# Neural-network predictions for known or invented materials

ML-r2SCAN run on TaCo2 (Fd-3m), Co and Ta on each other's sites, charge: 0 finished: energy cost of swapping two nearby atoms = 0.9 eV
ML-r²SCAN+rVV10 run on MnGeTe2 (Pm), germanium–manganese anti-site defect pair, charge: 0 finished: energy cost of swapping two nearby atoms = 0.4 eV
ML-r2SCAN run on ZrMn2Au9 (P4/mmm), zirconium–manganese anti-site defect pair, charge: 0 finished: energy cost of swapping two nearby atoms = 0.0 eV
ML-r2SCAN run on Lu2CuB8O16 (P2_1/c), copper–lutetium anti-site defect pair, charge: 0 finished: energy cost of swapping two nearby atoms = 2.5 eV
ML-r2SCAN run on YZrAsS (P4/nmm), yttrium–zirconium anti-site defect pair, charge: 0 finished: energy cost of swapping two nearby atoms = 0.1 eV
ML-r²SCAN+rVV10 run on Ga7FeP8 (F-43m), iron–gallium anti-site defect pair, charge: 0 finished: energy cost of swapping two nearby atoms = 1.3 eV
ML-r2SCAN run on Y2Nb6GaN3 (P-42m), Ga and Nb on each other's sites, charge: 0 finished: energy cost of swapping two nearby atoms = 1.7 eV
ML-r2SCAN run on Zr3Os4 (R-3), Os and Zr on each other's sites, charge: 0 finished: energy cost of swapping two nearby atoms = 2.6 eV
ML-r²SCAN+rVV10 run on GeAsSe3 (R-3), As and Ge on each other's sites, charge: 0 finished: energy cost of swapping two nearby atoms = 1.2 eV
ML-r²SCAN+rVV10 run on CaGeAs2 (I-42d), Ca and Ge on each other's sites, charge: 0 finished: energy cost of swapping two nearby atoms = 2.3 eV
ML-r²SCAN+rVV10 run on RbMgBi (P4/nmm), rubidium–bismuth anti-site defect pair, charge: 0 finished: energy cost of swapping two nearby atoms = 4.1 eV
ML-r2SCAN run on PtScO4 (I4_1md), platinum–scandium anti-site defect pair, charge: 0 finished: energy cost of swapping two nearby atoms = 0.7 eV
ML-r2SCAN run on Rb3Sc(PO4)2 (R-3m), Sc and P on each other's sites, charge: 0 finished: energy cost of swapping two nearby atoms = 4.3 eV
ML-r²SCAN+rVV10 run on NaBaIrH6 (F-43m), sodium–iridium anti-site defect pair, charge: 0 finished: energy cost of swapping two nearby atoms = 3.8 eV
ML-r2SCAN run on BaNi2Si (P6_3/mmc), nickel–silicon anti-site defect pair, charge: 0 finished: energy cost of swapping two nearby atoms = 1.8 eV
ML-r2SCAN run on BaMgZn2Al (I-4m2), barium–zinc anti-site defect pair, charge: 0 finished: energy cost of swapping two nearby atoms = 3.0 eV
ML-r2SCAN run on Si2TiAl (Fm-3m), aluminum–silicon anti-site defect pair, charge: 0 finished: energy cost of swapping two nearby atoms = 0.1 eV
ML-r2SCAN run on Ba3Y2Ir2O12 (Pn-3m), yttrium–iridium anti-site defect pair, charge: 0 finished: energy cost of swapping two nearby atoms = 3.0 eV
ML-r2SCAN run on SrCO3 (Pnma), carbon–strontium anti-site defect pair, charge: 0 finished: energy cost of swapping two nearby atoms = 7.1 eV
ML-r2SCAN run on ordered Mg0.5Cd0.25Zn0.25S (I-42m), magnesium–zinc anti-site defect pair, charge: 0 finished: energy cost of swapping two nearby atoms = 0.0 eV
ML-r2SCAN run on Mg2Rh5GeB2 (P4/mbm), germanium–magnesium anti-site defect pair, charge: 0 finished: energy cost of swapping two nearby atoms = 2.0 eV
ML-r2SCAN run on CrNb4Te8 (P63/mmc), Cr and Nb on each other's sites, charge: 0 finished: energy cost of swapping two nearby atoms = 1.5 eV
ML-r2SCAN run on AlHfN2 (P4/mmm), Al and Hf on each other's sites, charge: 0 finished: energy cost of swapping two nearby atoms = -0.8 eV
ML-r2SCAN run on YAl2Ge2 (P-3m1), Al and Ge on each other's sites, charge: 0 finished: energy cost of swapping two nearby atoms = 1.6 eV
ML-r²SCAN+U run on ZnSO4 (Pnma), oxygen–sulfur anti-site defect pair, charge: 0 finished: energy cost of swapping two nearby atoms = 10.0 eV
ML-r²SCAN+rVV10 run on Sn2RhI10O5 (Pm), rhodium–oxygen anti-site defect pair, charge: 0 finished: energy cost of swapping two nearby atoms = 2.9 eV
ML-r2SCAN run on V3Si2 (P4/mbm), V and Si on each other's sites, charge: 0 finished: energy cost of swapping two nearby atoms = 3.3 eV
ML-r²SCAN+rVV10 run on Sr7SnSe8 (Fm-3m), Sr and Sn on each other's sites, charge: 0 finished: energy cost of swapping two nearby atoms = -0.2 eV
ML-r2SCAN run on SrCaThPo4 (P2/m), Ca and Po on each other's sites, charge: 0 finished: energy cost of swapping two nearby atoms = 5.2 eV
ML-r2SCAN run on Ca4N3Pd (P4/mmm), palladium–nitrogen anti-site defect pair, charge: 0 finished: energy cost of swapping two nearby atoms = 1.4 eV
ML-r2SCAN run on Pd2Pt6Al (P42/mnm), Pt and Pd on each other's sites, charge: 0 finished: energy cost of swapping two nearby atoms = 0.0 eV
ML-r2SCAN run on LuVO4 (P2/c), lutetium–vanadium anti-site defect pair, charge: 0 finished: energy cost of swapping two nearby atoms = 3.3 eV